Q: What does ML-r2SCAN give for a neutral As vacancy in Be2GeSiAs4 [I-4] (As-rich)?
A: The defect formation enthalpy ΔH_f is 3.10 eV.

Q: What does ML-r2SCAN give for the crystalline Zr3IrTa4/a-Al2O3 interface (remark: a learned potential made the glass)?
A: The rigid work of separation is 3.64 J m-2.

Task: estimate the ML-r2SCAN result for the (001) surface of FeSbS [Pbca].
Answer: surface energy 0.92 J m-2

Task: estimate the ML-r2SCAN result for KLiSm2Hg2Se6 [Cmcm].
Answer: r2SCAN high-frequency relative permittivity 6.36

Task: estimate the ML-r2SCAN result for Rh2S [P42/mnm].
Answer: bulk resistivity at room temperature 29.5 micro-ohm cm

Q: What does ML-r2SCAN with HSE06 band edges give for the point defect Li_{Zn} in ordered Mg0.8Zn0.2O [C2/m, #12] (remark: further charges may be stable)?
A: The (0/1-) CTL above the VBM is 0.85 eV.

Task: estimate the ML-r2SCAN, quasi-harmonic to first order result for Sc3HfCu8Al4 [R-3m, #166].
Answer: mean linear thermal expansion coefficient at room temperature from r2SCAN 13.2 ppm/K

Task: estimate the ML-r2SCAN with hybrid band edges result for amorphous B0.6Mg0.4O1.3 on GaN (remark: a learned potential made the glass; this method failed a lab check).
Answer: conduction-band offset ΔE_c (B0.6Mg0.4O1.3 relative to GaN) 3.48 eV